Estimated by a model fitted to DFT

[ML-r2SCAN+rVV10] In(101)/Ca2PI(10-14) interface (remark: this method failed a lab check: work of separation): work of separation per unit area = 0.69 J/m2
[ML-r2SCAN+rVV10] Cu(001) deposited on B-terminated MoB2(0001) (remark: this method has passed no lab check, and failed one on pairs that react): interface separation energy = 3.41 J/m2
[ML-r2SCAN+rVV10] Ca3AsN(100)/Li3Sb(110) interface: work of separation per unit area = 0.98 J/m2
[ML-r2SCAN+rVV10] I-42d AgGaTe2(103) on P63/mmc CuScO2(10-10): work of separation per unit area = 0.64 J/m2
[ML-r2SCAN+rVV10] Ta2C(01-11)/CrSBr(001) interface (remark: this method failed a lab check: work of separation): work of separation per unit area = 0.54 J/m2
[ML-r2SCAN+rVV10] LaMg2(111)/Pt2Ge3(100) interface: work of separation per unit area = 3.03 J/m2
[ML-r2SCAN+rVV10] Cmcm LaRh(001) on F-43m CuI(100) (remark: this method failed a lab check: work of separation): work of separation per unit area = 1.34 J/m2
[ML-r2SCAN+rVV10] R-3m PtTe(0001) on F-43m ZnSe(110) (remark: this method failed a lab check: work of separation): work of separation per unit area = 0.31 J/m2
[ML-r2SCAN+rVV10] NbC(100)/Bi12SiO20(100) interface (remark: this method failed a lab check: work of separation): work of separation per unit area = 1.39 J/m2
[ML-r2SCAN+rVV10] CaMg2N2(0001)/HgI2(001) interface: work of separation per unit area = 0.47 J/m2
[ML-r2SCAN+rVV10] TiAl3(001)/Zr3Si(100) interface: work of separation per unit area = 3.3 J/m2
[ML-r2SCAN+rVV10] Li3P(0001)/MgO2H2(0001) interface: work of separation per unit area = 0.6 J/m2
[ML-r2SCAN+rVV10] I-42d AgAlSe2(101) on F-43m TiNiSn(110): work of separation per unit area = 1.58 J/m2
[ML-r2SCAN+rVV10] Nb3Se4(10-10)/Zr5Si3(10-10) interface: work of separation per unit area = 2.29 J/m2
[ML-r2SCAN+rVV10] SrRuO3(010)/AuSn(10-10) interface: work of separation per unit area = 1.51 J/m2
[ML-r2SCAN+rVV10] SrBi2Ta2O9(110)/tetragonal GeO2(110) interface: work of separation per unit area = 1.18 J/m2